# Values estimated by a neural network for materials that may not exist (not simulated directly)

ML-r2SCAN predicts that Ti₅Zn₂Ga [I4/mmm, #139] has an elastic anisotropy index Aᵁ of 1.51.
ML-r2SCAN predicts that Ca₂PtGe₃ [Fmmm, #69] has an elastic anisotropy index Aᵁ of 0.91.
ML-r2SCAN gives Cu(HSeO3)2 [P21/c] an elastic anisotropy index Aᵁ of 1.80.
ML-r2SCAN gives Zr₃Sn [Cmcm, #63] an elastic anisotropy index Aᵁ of 1.50.
ML-r2SCAN+U predicts that MgMn₂F₆ [Pnnm, #58] has an elastic anisotropy index Aᵁ of 1.76.
ML-r2SCAN predicts that AsSbO₄ [P2₁/c, #14] has an elastic anisotropy index Aᵁ of 1.97.
ML-r2SCAN gives Ba₂Ca₂LuZnNi [Immm, #71] an elastic anisotropy index Aᵁ of 0.56.
ML-r2SCAN predicts that nickel dihydride [Pa3̄, #205] has an elastic anisotropy index Aᵁ of 0.071.